These calculated values have been blurred a little, so none is exact

compound	space group	system	method	remark	result
Sc2O3	Ia-3	Ni migration by the interstitial mechanism, bixbyite, charge 0	approximate HSE06 hybrid DFT	-	energy barrier for three-dimensional migration 0.84 eV
SiC	P63mc	B migration by the interstitial mechanism, 4H, charge +3	approximate r2SCAN meta-GGA	-	migration barrier in the (0 0 1) plane 1.52 eV
HfSiO4	I4_1/amd	diffusion of interstitial Co, zircon-type, +1 charge state, unpaired electrons: 2	approximate r2SCAN meta-GGA	By the program's test, r2SCAN's top is a crossing of two electronic states, and not a smooth saddle	barrier to migration in the [0 0 1] direction 0.4 eV
La2O3	P-3m1	diffusion of O-site F via O vacancies, hexagonal, +1 charge state	approximate r2SCAN meta-GGA	At the highest saddle the closed shell isn't the lowest electronic state; In r2SCAN a state with 2 unpaired electrons is lower at the lowest form or the saddle, and no path was calculated in it	migration barrier in the (0 0 1) plane 1.86 eV
TiC	Fm-3m	diffusion of Ti-site Ru via Ti vacancies, rock-salt	approximate r2SCAN meta-GGA	The search reached its limit of time before it had tried every likely hop, so a lower path is likelier than usual; The C atoms round a vacancy of Ti can bond to each other in many ways, of which a search meets only some	energy barrier for three-dimensional migration 5.4 eV
GeO2	P4_2/mnm	diffusion of Ge-site Al via Ge vacancies, rutile, -5 charge state	approximate r2SCAN meta-GGA	The guest and the vacancy have formal charges of one sign, so they may repel, and be kept together only by the definition	barrier to migration in the [1 -1 0] direction 2.39 eV
C	Fd-3m	diffusion of interstitial Hf, diamond-cubic, +1 charge state, unpaired electrons: 1	approximate r2SCAN meta-GGA	In r2SCAN a form with the displaced host atom further from the guest, or the host further rearranged, lies up to 1.2 eV below the lowest compact form	energy barrier for three-dimensional migration 2.59 eV
Y2O3	Ia-3	Fe migration by the vacancy mechanism, bixbyite, on Y's site, paired with a vacancy of Y, charge -3, unpaired electrons: 5	approximate r2SCAN meta-GGA	-	energy barrier for three-dimensional migration 1.97 eV
LiTaO3	R3c	diffusion of interstitial Zn, rhombohedral, +2 charge state	approximate HSE06 hybrid DFT	-	migration barrier in the (0 0 1) plane 2.01 eV
GaN	P6_3mc	diffusion of interstitial Hf, wurtzite, +4 charge state	approximate r2SCAN meta-GGA	In r2SCAN a form with the displaced host atom further from the guest, or the host further rearranged, lies up to 0.2 eV below the lowest compact form	migration barrier in the (0 0 1) plane 1.81 eV
Ge	Fd-3m	diffusion of interstitial N, diamond-cubic, +1 charge state	approximate r2SCAN meta-GGA	The final single points moved r2SCAN's barrier by -0.13 eV, so it depends on the k-points, or on which electronic state a run finds	energy barrier for three-dimensional migration 1.11 eV
InGaZnO4	P2/m	diffusion of interstitial Mn, ordered crystalline, +2 charge state, unpaired electrons: 5	approximate r2SCAN meta-GGA	In r2SCAN a form with the displaced host atom further from the guest, or the host further rearranged, lies up to 0.4 eV below the lowest compact form	barrier to migration in the [0 1 0] direction 0.21 eV
ZnTe	F-43m	diffusion of interstitial vanadium, zinc-blende, neutral, unpaired electrons: 3	approximate r2SCAN meta-GGA	The search reached its limit of time before it had tried every likely hop, so a lower path is likelier than usual; In r2SCAN, at the highest saddle, a mostly filled level lies 0.31 eV above the host's conduction edge, so with that method's gap the defect may not hold this charge there; If the spin changes on the way, to 5 unpaired electrons, the barrier in r2SCAN could be as low as 0.73 eV; If the spin changes on the way, to 5 unpaired electrons, the barrier in HSE06 could be as low as 0.82 eV	energy barrier for three-dimensional migration 1.62 eV
Ga2O3	C2/m	diffusion of interstitial He, β-phase, neutral	approximate r2SCAN meta-GGA	-	barrier to migration in the [0 1 0] direction 0.44 eV
SnO2	P4_2/mnm	diffusion of interstitial Ti, rutile, +4 charge state	approximate r2SCAN meta-GGA	The lowest form's or the saddle's largest moves, in the smaller cell and then in HSE06, add up to over 0.8 Å, so HSE06's value is less sure	barrier to migration in the [0 0 1] direction 0.05 eV
InGaAs2	P-4m2	Cl migration by the interstitial mechanism, ordered zinc-blende, charge +1	approximate r2SCAN meta-GGA	-	migration barrier in the (0 0 1) plane 1.24 eV